# Machine-learning estimates for real and hypothetical materials (not first-principles results)

Crystal & Symmetry & Case & Functional & Remark & (+/0) charge transition level above the VBM [eV] \\
\hline
Ca4Se3S & Pmn21 & interstitial Se & ML-r2SCAN+rVV10 with HSE06 band edges & further charges may be stable & 0.53 \\